ML estimates for real and hypothetical materials.

1. Re2P/CdZnTe2 (110) contact: ML-r2SCAN interface energy per unit area 1.53 J m-2
2. Cu(001) on SrO(001) (rock salt structure): ML-r2SCAN+rVV10 (remark: this method failed a lab check) interfacial work of separation 0.91 J m-2
3. FeTi2Lu2Si4 (Cmcm, orthorhombic): ML-r2SCAN electron-phonon resistivity at 300 K 66 μΩ cm
4. Ga2BaGe2O8 (P21/c, monoclinic): ML-r2SCAN predicted VBM–CBM gap 4.12 eV
5. hexagonal ThNi2 (0001) deposited on rhombohedral SrZrN2 (10-14): ML-r2SCAN+rVV10 with HSE06 band edges (remark: this method failed a lab check) electron injection barrier 0.09 eV
6. BL Sr2CuO2Br2: ML-r2SCAN+rVV10 (remark: this method failed a lab check) work of adhesion 0.297 J m-2
7. Rb3NiAs2H7Ru (P-1, triclinic): ML-r2SCAN (remark: without LO-TO splitting) maximum zone-center phonon frequency (no LO-TO splitting) 2423 cm⁻¹
8. CuBSeS (I212121), B on Cu's site, in the growth that favours it most: ML-r2SCAN with HSE06 band edges (remark: further charges may be stable) ΔHf (EF = E_VBM + Eg/2) 3.08 eV
9. Ni3CoSe4 (P-43m), (221) surface: ML-r2SCAN surface energy σ 0.59 J m-2
10. crystalline W3Pt on Al2O3, with 2 interfacial O atoms per nm²: ML-r2SCAN (remark: a learned potential made the glass) unrelaxed W_sep 2.35 J m-2
11. amorphous Nd1O0.91N0.39 on SiGe: ML-r2SCAN with hybrid band edges (remark: a learned potential made the glass; this method failed a lab check; 4f levels left out) conduction band offset Ec(Nd1O0.91N0.39) − Ec(SiGe) 0.98 eV
12. Ag4Zn2Zr3Tm5Ba6 (R3m, rhombohedral): ML-r2SCAN free-carrier plasma frequency 1.55 eV